According to ML-r2SCAN+rVV10, Bi (0001) in contact with La-terminated X1 oxyorthosilicate-type La2SiO5 (010) has an equilibrium interface separation deq of 2.53 Å. At the ML-r2SCAN+rVV10 level, Al (111) in contact with Al-terminated 211 MAX-type V2AlC (0001) shows an equilibrium interface separation deq of 2.38 Å. At the ML-r2SCAN+rVV10 level, Pt (001) in contact with β-YF3-type YF3 (001) shows an equilibrium interface separation deq of 2.17 Å. According to ML-r2SCAN+rVV10, CuPd (110) in contact with HfO2 (−111) (baddeleyite type) has an equilibrium interface separation deq of 1.66 Å. According to ML-r2SCAN+rVV10, RuAl (110) in contact with SiO2 (101) (α-cristobalite type) has an equilibrium interface separation deq of 2.40 Å. At the ML-r2SCAN+rVV10 level, Zn(0001) on RhSi(001) (FeSi structure) shows an equilibrium interface separation deq of 2.05 Å. At the ML-r2SCAN+rVV10 level, Ag (111) in contact with WSi-terminated W5Si3-type W5Si3 (110) shows an equilibrium interface separation deq of 2.14 Å. According to ML-r2SCAN+rVV10, Ta(110) on Y2Si2O7(110) (thortveitite structure) has an equilibrium interface separation deq of 2.01 Å. At the ML-r2SCAN+rVV10 level, Pd (001) in contact with Mg-terminated aluminium diboride-type MgB2 (0001) shows an equilibrium interface separation deq of 2.01 Å. At the ML-r2SCAN+rVV10 level, Co (0001) in contact with CuAl2-type Ta2Si (112) shows an equilibrium interface separation deq of 1.81 Å. At the ML-r2SCAN+rVV10 level, CuPd (110) in contact with Sr-terminated orthorhombic perovskite-type SrHfO3 (010) shows an equilibrium interface separation deq of 2.36 Å. At the ML-r2SCAN+rVV10 level, Nb (110) in contact with Ta-terminated TaN (10−11) (tungsten carbide type) shows an equilibrium interface separation deq of 2.36 Å. According to ML-r2SCAN+rVV10, Cu (111) in contact with wurtzite-type BeO (11−20) has an equilibrium interface separation deq of 2.34 Å. According to ML-r2SCAN+rVV10, Rh (001) in contact with Al2O3 (01−12) (corundum type) has an equilibrium interface separation deq of 2.01 Å. At the ML-r2SCAN+rVV10 level, Ag (001) in contact with C40-type TaSi2 (0001) shows an equilibrium interface separation deq of 2.24 Å. According to ML-r2SCAN+rVV10, Zn (0001) in contact with Si-terminated W5Si3-type W5Si3 (110) has an equilibrium interface separation deq of 1.90 Å. At the ML-r2SCAN+rVV10 level, Pt(001) on TaN-ended Ta2N(−12−11) (ε-Fe2N structure) shows an equilibrium interface separation deq of 2.03 Å. According to ML-r2SCAN+rVV10, Al (111) in contact with anti-CdI2-type Ta2C (01−12) has an equilibrium interface separation deq of 1.79 Å. At the ML-r2SCAN+rVV10 level, Sn (100) in contact with scheelite-type HfGeO4 (001) shows an equilibrium interface separation deq of 2.75 Å. At the ML-r2SCAN+rVV10 level, Cr (110) in contact with Si-terminated 312 MAX-type Ti3SiC2 (0001) shows an equilibrium interface separation deq of 1.97 Å. At the ML-r2SCAN+rVV10 level, Sr (111) in contact with rutile-type MgF2 (110) shows an equilibrium interface separation deq of 1.98 Å. At the ML-r2SCAN+rVV10 level, CuPd (110) in contact with aluminium diboride-type ScB2 (10−11) shows an equilibrium interface separation deq of 1.83 Å. According to ML-r2SCAN+rVV10, Bi (0001) in contact with rutile-type IrO2 (110) has an equilibrium interface separation deq of 1.33 Å. At the ML-r2SCAN+rVV10 level, Cd (0001) in contact with fluorite-type ThO2 (111) shows an equilibrium interface separation deq of 2.81 Å. According to ML-r2SCAN+rVV10, Co(0001) on LaAlO3(10−14) (rhombohedral perovskite structure) has an equilibrium interface separation deq of 1.64 Å. According to ML-r2SCAN+rVV10, Ag (111) in contact with Ti-terminated 211 MAX-type Ti2SC (0001) has an equilibrium interface separation deq of 2.47 Å. According to ML-r2SCAN+rVV10, Rh(001) on MoN-ended MoN(11−20) (δ-MoN structure) has an equilibrium interface separation deq of 1.90 Å. At the ML-r2SCAN+rVV10 level, Hf (0001) in contact with ThH2-type Pt2Si (101) shows an equilibrium interface separation deq of 2.03 Å. According to ML-r2SCAN+rVV10, Rh (111) in contact with Zr-terminated 211 MAX-type Zr2SnC (0001) has an equilibrium interface separation deq of 2.31 Å. At the ML-r2SCAN+rVV10 level, Zn (0001) in contact with SiC (10−10) (4H type) shows an equilibrium interface separation deq of 1.82 Å. At the ML-r2SCAN+rVV10 level, Ru (0001) in contact with wolframite-type MgWO4 (−111) shows an equilibrium interface separation deq of 1.73 Å. At the ML-r2SCAN+rVV10 level, Pd(111) on MgO(110) (rock salt structure) shows an equilibrium interface separation deq of 2.20 Å.